ML-DFT-r2SCAN gives Ge50P22Te13Se15 glass (remark: a learned potential made the glass) a static k value of 24.2.

ML-DFT-r2SCAN predicts that Ga55Sr9Sb36 glass (remark: a learned potential made the glass) has a static k value of 24.2.

ML-DFT-r2SCAN gives amorphous Ti52Al40Nb8 oxide (remark: a learned potential made the glass) a static k value of 19.5.

ML-DFT-r2SCAN gives 86Al2O3·14Li2O glass (remark: a learned potential made the glass) a static k value of 8.2.

ML-DFT-r2SCAN gives amorphous Si22Se51Te27 (remark: a learned potential made the glass) a static k value of 9.5.

ML-DFT-r2SCAN predicts that Te0.52La0.48O0.45N0.873 glass (remark: a learned potential made the glass) has a static k value of 22.5.

ML-DFT-r2SCAN gives Si6As39Sb18Te37 glass (remark: a learned potential made the glass) a static k value of 27.6.

ML-DFT-r2SCAN gives Ge21P7Te14Se58 glass (remark: a learned potential made the glass) a static k value of 10.2.

ML-DFT-r2SCAN gives Sb4P11Te46Se39 glass (remark: a learned potential made the glass) a static k value of 24.8.

ML-DFT-r2SCAN predicts that 52.7Al2O3·18.3ZrO2·18.3SiO2·10.7SrO glass (remark: a learned potential made the glass) has a static k value of 9.6.

ML-DFT-r2SCAN predicts that Si0.9Ge0.1O0.364N1.091 glass (remark: a learned potential made the glass) has a static k value of 7.8.

ML-DFT-r2SCAN gives amorphous Si20Ge22Te58 (remark: a learned potential made the glass) a static k value of 16.6.

ML-DFT-r2SCAN predicts that Ag44Al27Te29 glass (remark: a learned potential made the glass) has a static k value of 17.6.

ML-DFT-r2SCAN gives amorphous Si61B20Zn19 oxide (remark: a learned potential made the glass) a static k value of 4.82.

ML-DFT-r2SCAN gives Al0.59Hf0.41O1.177N0.352 glass (remark: a learned potential made the glass) a static k value of 14.2.

ML-DFT-r2SCAN predicts that amorphous Bi57Si30Al13 oxide (remark: a learned potential made the glass) has a static k value of 16.4.

ML-DFT-r2SCAN gives Si0.58Y0.21Al0.21O1.486N0.203 glass (remark: a learned potential made the glass) a static k value of 8.1.

ML-DFT-r2SCAN predicts that Zr0.78Si0.13Ca0.09O0.674N0.824 glass (remark: a learned potential made the glass) has a static k value of 25.4.

ML-DFT-r2SCAN predicts that 69.3TiO2·30.7Al2O3 glass (remark: a learned potential made the glass) has a static k value of 18.2.

ML-DFT-r2SCAN predicts that Nb27Si48Se25 glass (remark: a learned potential made the glass) has a static k value of 15.8.

ML-DFT-r2SCAN gives amorphous Bi60Pb40 oxide (remark: a learned potential made the glass) a static k value of 21.6.

ML-DFT-r2SCAN predicts that amorphous Si61La33Sr6 oxide (remark: a learned potential made the glass) has a static k value of 10.8.

ML-DFT-r2SCAN predicts that 53SiO2·47SnO2 glass (remark: a learned potential made the glass) has a static k value of 7.7.

ML-DFT-r2SCAN predicts that 85ZrO2·15SiO2 glass (remark: a learned potential made the glass) has a static k value of 20.2.